| Formula | Method | Remark | Static relative permittivity ε_r |
|---|---|---|---|
| non-crystalline Te–Zr–Nb–O (24.2 at.% Te, 4.6 at.% Zr, 3.9 at.% Nb and 67.3 at.% O) | ML-r2SCAN meta-GGA | a learned potential made the glass | 22.2 |
| non-crystalline SbS (atomic ratio Sb:S = 45:55) | ML-r2SCAN meta-GGA | a learned potential made the glass | 19.8 |